Task: estimate the ML-DFT-r2SCAN result for HfSO4 (Cmmm).
Answer: predicted least direct gap 3.30 eV

Task: estimate the ML-DFT-HSE06 result for BiRb$_2$Cs$_3$O$_6$ (C2/m, no. 12).
Answer: predicted least direct gap 2.67 eV

Task: estimate the ML-r²SCAN+rVV10 result for ScBi$_3$Se$_6$ (P$\bar{1}$, no. 2).
Answer: predicted least direct gap 1.34 eV

Task: estimate the ML-r²SCANh result for Ag$_2$GaLu$_4$Na$_3$O$_{10}$ (R$\bar{3}$m, no. 166).
Answer: predicted least direct gap 3.55 eV

Q: What does ML-r²SCAN+rVV10 give for UK$_3$S$_8$ (P6$_3$22, no. 182)?
A: The predicted least direct gap is 1.18 eV.

Task: estimate the ML-DFT-HSE06 result for IrMnBaO$_6$ (P312, no. 149).
Answer: predicted least direct gap 1.92 eV

Q: What does ML-DFT-HSE06 give for FrLiBr2 (R-3m)?
A: The predicted least direct gap is 5.17 eV.

Q: What does ML-DFT-r2SCAN give for Sr2Hf5N8 (Imm2)?
A: The predicted least direct gap is 1.45 eV.